Surrogate-model predictions

formula; symmetry; system; functional; remark; result
HZO; Pc; (V_Hf–Sc_Zr) defect complex, atomically ordered alloy; ML-estimated HSE06; shallow levels aren't counted; transition level ε(3-/5-) measured down from the CBM 3.43 eV
hexagonal boron nitride; -; (Cr_i–Ti_B) defect complex; ML-predicted HSE06; -; E_bind for (Ti_B-Cr_i)[3+] formed from Ti_B[+] + Cr_i[2+] (energy released on pairing) -1.11 eV
Ga2O3; C2/m; Cd migration by the vacancy mechanism, β-phase, on Ga's site, paired with a vacancy of Ga, charge -4; surrogate r2SCAN; -; migration barrier 1.99 eV
zinc-blende SiGe; F-43m; O on Si's site next to Re on Ge's site, an ordered alloy; ML-predicted HSE06; shallow levels aren't counted; transition level ε(0/-) measured from the VBM 0.82 eV
Sc2O3; Ia-3; La migration by the vacancy mechanism, bixbyite, on Sc's site, paired with a vacancy of Sc, charge -3; ML-r2SCAN; -; migration barrier 2.84 eV
calcium fluoride; Fm-3m; migration of the Sb interstitial, fluorite-type, q = -1; ML-HSE06; -; migration barrier 0.78 eV
zinc-blende AlAs; F-43m; P on As's site next to Te on As's site; estimated HSE06; -; E_bind for n-type limit, E_F = E_c (energy released on pairing) 0.04 eV
hexagonal lanthana; P-3m1; (Sn_La–Hf_La) defect complex; ML-predicted HSE06; shallow levels aren't counted; transition level ε(2+/0) measured from the VBM 3.57 eV
zinc oxide; P6_3mc; migration of the Mo interstitial, wurtzite, q = +1; surrogate r2SCAN; -; migration barrier 0.87 eV
monoclinic hafnia; P2_1/c; (F_i–Co_i) defect complex; ML-HSE06; shallow levels aren't counted; transition level ε(2+/+) measured from the VBM 1.65 eV
θ-aluminum oxide; -; (K_Al–Be_Al) defect complex; ML-predicted HSE06; shallow levels aren't counted; transition level ε(0/-) measured from the VBM 1.34 eV
2H-WSe2; P63/mmc; Mn on W's site next to Zn on W's site; ML-HSE06; shallow levels aren't counted; transition level ε(2-/3-) measured from the VBM 1.32 eV
hafnon (hafnium silicate); -; (Sb_Si–Mg_Si) defect complex; estimated HSE06; shallow levels aren't counted; transition level ε(-/3-) measured from the VBM 5.29 eV
cassiterite (tin dioxide); -; (N_i–Sb_Sn) defect complex; surrogate HSE06; shallow levels aren't counted; transition level ε(2+/+) measured from the VBM 1.52 eV
zinc-blende indium phosphide; F-43m; (Te_P–S_P) defect complex; surrogate HSE06; -; E_bind for p-type limit, E_F = E_v (energy released on pairing) -0.29 eV
wurtzite aluminum nitride; P6_3mc; (Hf_Al–As_N) defect complex; ML-predicted HSE06; -; E_bind for neutral defects (energy released on pairing) 0.42 eV